ML estimates (not first-principles results):

| formula | symmetry | method | imaginary part of the interband dielectric function at 1.5 eV |
|---|---|---|---|
| LaRhIn2 | Cmcm | ML-DFT-r2SCAN | 20 |
| Ir5Ga2Sn4 | C2/m | ML-DFT-r2SCAN | 18 |
| Mg2AlRu5Rh5 | P2_1/m, #11 | ML-DFT-r2SCAN | 54 |
| UPt2Ga | Pnma | ML-DFT-r2SCAN | 27 |